crystal; space group; system; method; remark; result
Zr(TeO3)2(010); #14; from the bulk band edges; ML-HSE06; -; VBM depth below vacuum 7.8 eV
InAs/GaAs heterojunction (substrate: Al0.125Ga0.875P(001)); -; -; ML-HSE06+SOC; this method failed a lab check; valence band offset Ev(InAs) − Ev(GaAs) 0.4 eV